Estimates, from a fitted model

# ML-estimated a lattice parameter [Å]; ML-estimated enthalpy of formation [eV/atom]
BeZn (Pm-3m) is 2.749 -0.05
Co1.02MnGa1.98 (Fm-3m) is 5.689 -0.27
Sr5Te4Se (F-43m) is 7.38 -2.0
As0.95P0.05 (R-3m) is 5.130 0.00
Ti0.78Fe0.22 (Im-3m) is 4.294 -0.13
Tl2SbCl6 (I4_1/amd) is 9.55 -1.0
CeIn2 (Fd-3m) is 6.117 -0.57
INi8Sc8Se (P4) is 8.52 -0.68
FeSnS2 (Fm-3m) is 6.31 -0.49
RbSbMoO6 (Fd-3m) is 11.41 -1.9
Li3AsTeS3 (R3m) is 6.85 -0.9
Ba2.5Sr0.5Ru2O7 (I4/mmm) is 4.821 -2.3
MgIr0.35Mn0.65O3 (I4/mcm) is 7.31 -2.2
EuScTeO6 (P-31c) is 5.443 -2.7
HfAgZnN2 (P-3m1) is 3.486 -0.78
CdLi3 (Fm-3m) is 6.80 -0.15